Machine-learning estimates, not calculations

Q: What does ML-r2SCAN+rVV10 give for tetragonal TiGa₃ (001) on orthorhombic SiSe₂ (010) (remark: this method failed a lab check: work of separation)?
A: The work of separation is 0.82 J/m².

Q: What does ML-r2SCAN+rVV10 give for cubic Ag (110) on tetragonal ZrSiSe (001)?
A: The work of separation is 0.84 J/m².

Q: What does ML-r2SCAN+rVV10 give for P63/m Ti3Se4(10-10) on P63/mmc Pm(0001)?
A: The work of separation is 1.94 J/m².

Task: estimate the ML-r2SCAN+rVV10 result for Fm-3m Ca(111) on P63/m Nb3Se4(10-10).
Answer: work of separation 1.55 J/m²

Q: What does ML-r2SCAN+rVV10 give for cubic CoSi (110) on tetragonal FeNi (100)?
A: The work of separation is 4.25 J/m².

Q: What does ML-r2SCAN+rVV10 give for P63/mmc Tm(0001) on Cmcm Pd3Te2(110)?
A: The work of separation is 3.51 J/m².

Q: What does ML-r2SCAN+rVV10 give for Fm-3m HoS(100) on Pbam Ru5Si3(100)?
A: The work of separation is 2.43 J/m².

Q: What does ML-r2SCAN+rVV10 give for Pm-3m YbPd(111) on R-3 CaSnO3(01-12) (remark: this method failed a lab check: work of separation)?
A: The work of separation is 1.81 J/m².

Task: estimate the ML-r2SCAN+rVV10 result for cubic Ba₃SnO (100) on cubic AlP (100) (remark: this method failed a lab check: work of separation).
Answer: work of separation 2.13 J/m²

Task: estimate the ML-r2SCAN+rVV10 result for tetragonal Ga₂AsP (001) [zincblende (100)] on cubic LiCl (100).
Answer: work of separation 0.22 J/m²

Q: What does ML-r2SCAN+rVV10 give for Au(111) on HfC(110) (rock salt structure) (remark: this method has passed no lab check, and failed one on pairs that react)?
A: The work of separation is 3.36 J/m².

Task: estimate the ML-r2SCAN+rVV10 result for rhombohedral ZnPtF₆ (011̄2) on orthorhombic AlInN₂ (010) [wurtzite (10-10)].
Answer: work of separation 1.15 J/m²

Q: What does ML-r2SCAN+rVV10 give for P63/mmc Nb2GaC(0001) on Pbca ZnSb(100) (remark: this method failed a lab check: work of separation)?
A: The work of separation is 3.01 J/m².

Task: estimate the ML-r2SCAN+rVV10 result for orthorhombic CrB₄ (101) on cubic Mo (111).
Answer: work of separation 4.36 J/m²

Q: What does ML-r2SCAN+rVV10 give for P21/c Pd7Se2(001) on P42/mnm MoO2(001)?
A: The work of separation is 1.53 J/m².

Q: What does ML-r2SCAN+rVV10 give for cubic ErMg (111) on hexagonal Ni₃N (0001)?
A: The work of separation is 3.86 J/m².

Q: What does ML-r2SCAN+rVV10 give for Pm-3m BaZrO3(110) on Fm-3m PbSe(100)?
A: The work of separation is 0.68 J/m².

Q: What does ML-r2SCAN+rVV10 give for a film of Mg (0001) on RhSi (001) (FeSi type) (remark: this method has passed no lab check, and failed one on pairs that react)?
A: The work of separation is 2.15 J/m².

Task: estimate the ML-r2SCAN+rVV10 result for cubic NiAl (110) on hexagonal BaAl₂O₄ (0001) (remark: this method failed a lab check: work of separation).
Answer: work of separation 1.29 J/m²

Task: estimate the ML-r2SCAN+rVV10 result for tetragonal Zr₂Ni (101) on cubic Ag (111).
Answer: work of separation 2.6 J/m²

Q: What does ML-r2SCAN+rVV10 give for Cmcm CaSO4(010) on P4/mmm K2PdCl4(001)?
A: The work of separation is 0.28 J/m².

Task: estimate the ML-r2SCAN+rVV10 result for cubic TmAu (111) on hexagonal YCu₅ (112̄1).
Answer: work of separation 2.68 J/m²

Task: estimate the ML-r2SCAN+rVV10 result for I4/mcm Fe2B(211) on Pm-3m TmTl(110).
Answer: work of separation 2.97 J/m²

Q: What does ML-r2SCAN+rVV10 give for a film of Pb (001) on CoSi₂ (111) (fluorite type) (remark: this method has passed no lab check, and failed one on pairs that react)?
A: The work of separation is 1.7 J/m².